Rough figures, taken from calculations and perturbed at random.

Applied to Si_Hf-In_Hf in monoclinic hafnium oxide (P2₁/c, monoclinic) (remark: some electrons of In_Hf–Si_Hf(-2) may be the host's own; some electrons of In_Hf–Si_Hf(-3) may be the host's own), approximate DFT (r2SCAN) gives the transition level ε(3-/2-) measured from the VBM as about 4.4 eV.
Estimated association energy (isolated defects minus complex) for neutral defects for Pt_Si-Bi_Si in diamond cubic silicon (Fd3̄m, cubic) (approximate hybrid DFT (HSE06)): about 0.45 eV.
The value we adopt for the approximate DFT (r2SCAN) partitioning energy (bulk Si₀.₅Ge₀.₅ minus bulk Si) of S in place of Ge or Si at the interface of Si0.5Ge0.5 on Si(111) (1.95×10¹⁴ per cm²) (remark: the alloy is an ordered stand-in) is 0.1 eV.
Within approximate hybrid DFT (HSE06), the transition level ε(4-/3-) measured from the VBM for Mg on Si's site next to Mg on Si's site in β-Si3N4 (P63/m) (remark: Mg_Si–Mg_Si(-4) may not be converged) comes to about 3.55 eV.
Within approximate DFT (r2SCAN), the E(impurity at interface) − E(impurity in bulk Si) for sulfur substituted for germanium or silicon at the interface of Si₀.₅Ge₀.₅ grown on Si(111) (1.95×10¹⁴ cm⁻²) (remark: the alloy is an ordered stand-in) comes to -0.04 eV.
For the barrier height for holes going from BiI₃ to MoS₂ of a molybdenum disulfide/bismuth triiodide van der Waals heterostructure (remark: this method failed a lab check: barrier for holes), approximate r²SCAN+rVV10 with HSE06 band edges yields -1.10 eV.
Checked the approximate r²SCAN (Ansatz, on VASP's structure) electron Schottky barrier shift Δφ_Bn for Sb substituting for Si in plane 1 of the amorphous Ti₀.₅₀(Si,Ge)0.50 contact interface with Si₀.₅Ge₀.₅ (site 5, 4 Ti and 2 Si neighbors, wide sample 4) and got about 0.1 eV.
With exchange and correlation described by approximate HSE06 + SOC, the barrier height for holes going from InAs₀.₁₈₇₅P₀.₈₁₂₅ to In₀.₈₇₅Ga₀.₁₂₅As₀.₁₈₇₅P₀.₈₁₂₅ for an InP₀.₈₁₂₅As₀.₁₈₇₅/In₀.₈₇₅Ga₀.₁₂₅As₀.₁₈₇₅P₀.₈₁₂₅ heterostructure (substrate: InP(001)) is about 0.18 eV.
Within the approximate hybrid DFT (HSE06) approximation, the barrier to migration along, but not necessarily only along, [1 2 0] for diffusion of silicon-site antimony via silicon vacancies in 4H-silicon carbide (P6₃mc, hexagonal, charge state -2, unpaired electrons: 1) takes the value 3.1 eV.
The approximate DFT (r2SCAN) result for the vacancy formation energy of Zr migration by the vacancy mechanism in Cu (Fm-3m, fcc, on Cu's site, paired with a vacancy of Cu) is about 1.02 eV.
The approximate DFT (r2SCAN) value of the highest TS energy among impurity hops for diffusion of scandium-site iron via scandium vacancies in bixbyite scandium oxide (Ia3̄, cubic, charge state -3, unpaired electrons: 5) is about 2.43 eV.
According to approximate hybrid DFT (HSE06), the association energy (isolated defects minus complex) for neutral defects for Zn_Ga-Ga_Zn in IGZO (InGaZnO₄) (P2/m, monoclinic, ordered alloy) equals 2.56 eV.
Using approximate PBE0, we find that the association energy (isolated defects minus complex) for C_O⁰ + Sn_Si⁰ → (C_O–Sn_Si)⁰ for Sn_Si-C_O in alpha-quartz silica (P3₂21, trigonal) is about 0.74 eV.
Within approximate hybrid DFT (HSE06), the association energy (isolated defects minus complex) for neutral defects for Oᵢ-Vac_Si in zinc-blende GeSi (F4̄3m, cubic, ordered alloy) (remark: v_Si–O_i(0) can rearrange into a lower defect) comes to about 1.30 eV.
